Throughout this document, values are a machine-learned model's estimates of what the named functional would produce, not calculations or measurements. Some random noise has been added.

The table lists the ML-r2SCAN segregation energy (best interface site versus semiconductor bulk, negative values favour pile-up) for the Bi_Si substitutional defect at the Cu (fcc)/SiGe(110) interface (remark: an idealized interface) as -1.33 eV.
For a system consisting of an interstitial H atom placed at the Nb-on-Si(001) interface (remark: an idealized interface), the ML-r2SCAN segregation energy is -0.9 eV.
Turning to an interface between Y5Ge3 and Si(001) containing a single B interstitial (remark: an idealized interface), the ML-r2SCAN segregation energy (minimum dopant energy over interface sites minus its energy within the semiconductor) amounts to about -3.8 eV.
Based on ML-r2SCAN, the segregation energy per dopant atom for the W_i defect at the interface of Si(111) with an overlayer of Er (remark: an idealized interface) is estimated at -1.19 eV.
Checked the ML-r2SCAN segregation energy (negative when the best interface site is more stable than a site inside the semiconductor) for substitutional In on the Si site in the interfacial region of amorphous Dy2O3/SiGe(001) (remark: an idealized interface; a learned potential made the glass) and got about -0.2 eV.
Q: What is the ML-r2SCAN dopant segregation energy (positive if the dopant prefers the semiconductor interior to every interface site) for the Mn interstitial at an interface site in the amorphous Sn0.6Zn0.4O1.6/Si(001) stack (remark: an idealized interface; a learned potential made the glass)? A: -0.82 eV.
Within the ML-r2SCAN approximation, the bulk-to-interface segregation energy for an interface between CaSi (CrB type) and Ge(110) containing P on the Ge sublattice (remark: an idealized interface) takes the value -1.3 eV.
The table lists the ML-r2SCAN segregation energy (final minus initial energy as the dopant leaves the semiconductor interior for the best interface site) for Sn at a site normally held by Si placed at the Hf3Si2-on-Si(001) interface (remark: an idealized interface) as -0.1 eV.
Next is interstitial Mn where LaGa2 meets Si(001) (remark: an idealized interface), where ML-r2SCAN puts the interfacial segregation energy (energy at the preferred interface site, taking the semiconductor interior as zero) at -1.8 eV.
For the Nb3Sn/Si(110) heterointerface hosting the Ti interstitial (remark: an idealized interface), the ML-r2SCAN bulk-to-interface segregation energy is -2.5 eV.
As for an interface between PtSi and Ge(111) containing one As atom in place of a host Ge atom (remark: an idealized interface), the segregation energy (final minus initial energy as the dopant leaves the semiconductor interior for the best interface site) with ML-r2SCAN comes out at -0.83 eV.
Method: ML-r2SCAN; property: interfacial segregation energy (energy at the preferred interface site, taking the semiconductor interior as zero); structure: a substitutional N atom at the interface of Si(110) with an overlayer of Ga (remark: an idealized interface); value: -2.14 eV.
